Machine-learning estimates, not calculations

Q: What does estimated HSE06 give for a pair made of a vanadium interstitial defect and a K atom occupying a Hf lattice site in monoclinic HfO2?
A: The binding energy (positive = bound) for Fermi energy at mid-gap is 2.51 eV.

Q: What does ML-predicted HSE06 give for the Na_Zn-K_i complex in zincite (ZnO)?
A: The charge-conserving binding energy for Na_Zn(-1) + K_i(+1) → Na_Zn–K_i(0) is 0.69 eV.

Q: What does ML-predicted HSE06 give for Mo in interstitial configuration, q = 0 in GaP (F-43m) (zinc-blende)?
A: The kinetic barrier to long-range diffusion is 1.26 eV.

Task: estimate the estimated HSE06 result for a nearest-neighbor pair of a H_i interstitial and a Cr atom at an interstitial site in wurtzite GaN (remark: shallow levels aren't counted).
Answer: transition level for +2/+1 relative to the VBM 1.64 eV

Q: What does surrogate HSE06 give for the O_N-Y_Si pair in β-Si3N4?
A: The fixed-charge binding energy (q = +1) is 1.26 eV.

Task: estimate the ML-predicted HSE06 result for the Co_i-Li_i complex in silicon.
Answer: binding energy (positive if they attract) (Fermi level at the conduction band's bottom) 0.27 eV

Q: What does ML-r2SCAN give for Hf migration by the interstitial mechanism in CdTe (F-43m) (zinc-blende, charge +1)?
A: The migration barrier is 1 eV.

Task: estimate the ML-predicted HSE06 result for Nb on W's site next to Y on W's site in 2H-WS2.
Answer: association energy for Nb_W(-1) + Y_W(0) + h⁺ → Nb_W–Y_W(0) 0.3 eV

Task: estimate the ML-estimated HSE06 result for the 1NN complex of a single Sb atom replacing C with Pd substituting for Si in 4H-SiC.
Answer: binding energy for Pd_Si(0) + Sb_C(+1) → Pd_Si–Sb_C(+1) 0.93 eV

Q: What does ML-predicted HSE06 give for Sr on Hf's site next to Zn on Hf's site in Hf0.5Zr0.5O2 in hafnia's polar orthorhombic form, with Hf and Zr in alternate (001) planes?
A: The binding energy of the pair in charge state -2 is 1.21 eV.

Q: What does ML-estimated HSE06 give for the Ba_Hf-Be_Hf complex in hafnon, HfSiO4 (remark: shallow levels aren't counted)?
A: The transition level above valence band (0/-1) is 1.28 eV.

Task: estimate the surrogate HSE06 result for P on the Al site paired with a Na atom at an interstitial site in corundum (Al2O3).
Answer: binding energy (positive if they attract) (Fermi level at the conduction band's bottom) 2.24 eV

Task: estimate the estimated HSE06 result for Hf on Si's site next to interstitial N in alpha-quartz SiO2 (P3221).
Answer: binding energy at E_F = mid-gap 0.55 eV

Task: estimate the ML-estimated HSE06 result for interstitial Co next to interstitial H in diamond (remark: shallow levels aren't counted).
Answer: ε(+2/+1) above the valence band maximum 0.02 eV

Q: What does estimated HSE06 give for the Hf_Zr substitutional defect immediately neighbouring the Te-on-O substitution in m-ZrO2 (remark: shallow levels aren't counted)?
A: The CBM-referenced depth of ε(0/-1) is 0.17 eV.

Task: estimate the estimated HSE06 result for the first-neighbour pair formed by Ba at a site normally held by In and a single P atom replacing In in zinc-blende InP (F-43m).
Answer: pair binding energy (Ba_In(-1) + P_In(+2) → Ba_In–P_In(+1)) 1.13 eV